Estimates, from a fitted model

Columns: ML-estimated Young's modulus [GPa]; ML-estimated Debye temperature [K]
holmium erbium magnesium germanide (Ho0.1Er1.9MgGe2) (P4/mbm): 130, 326
Si0.96Ge0.04: 150, 598
ordered Sr0.5Ca1.5Ge: 56, 291
V-Os compound V2Os: 330, 448
Mn2.95Ga0.8Si0.2: 170, 399
Hf2Ti6Zr10Sn3C15: 310, 566
Fmmm Cd0.2Ca1.8Y2Cu5O10: 140, 420
strontium cadmium oxide (SrCdO2): 140, 383
Gd2Mo2Sb3: 120, 255
cobalt nickel antimonide (Co0.94Ni0.06Sb3): 150, 304
indium copper selenide (In1.05Cu0.75Se2.25): 49, 201
Co-Ni-Ru compound CoNiRu (Fm-3m): 270, 450
Er-Cr-Ga compound ErCrGa4: 150, 325
Fe2CP4: 260, 611
AsCoHO4: 90, 406
potassium tin oxide (K6Sn2O5): 34, 243
samarium lead oxide (Sm2Pb2O7): 180, 376
Rh-Sn compound RhSn3: 120, 257
Li2Ti4O9: 170, 638
terbium calcium germanide (Tb2.5Ca2.5Ge4): 100, 297
niobium hafnium carbide (Nb0.9Hf0.1C0.87): 440, 685
Rb6ZrGe12O29: 110, 404
manganese tungsten carbide (Mn0.5W0.5C): 410, 553
Hf-Rh compound HfRh2: 240, 297